Estimates for ideal, clean interfaces

compound, method, remark, work of separation [J/m²]
Ni (001)/SrMoO4 (112), ML-r²SCAN+rVV10, this method failed a lab check: a work of adhesion's change between two substrates, 1.1
Rb2HgO2 (110) with a Ti2AlN (10-10) overlayer, ML-r²SCAN+rVV10, this method failed a lab check: work of separation, 1.6
PtIn2 (110) with a SrHg (110) overlayer, ML-r²SCAN+rVV10, -, 1.7
ZrSe3 (001) with a ScAuSn (110) overlayer, ML-r²SCAN+rVV10, -, 1.2
KF (100) with a Pd (100) overlayer, ML-r²SCAN+rVV10, this method failed a lab check: work of separation, 0.4
C2/m Hf2Te(100) on Fm-3m NiSi2(111), ML-r²SCAN+rVV10, -, 2
K2Se3 (110) with a δ-NbN (100) overlayer, ML-r²SCAN+rVV10, this method failed a lab check: work of separation, 0.7
AgScSe2 (10-14) with a NdCd (100) overlayer, ML-r²SCAN+rVV10, this method failed a lab check: work of separation, 2.1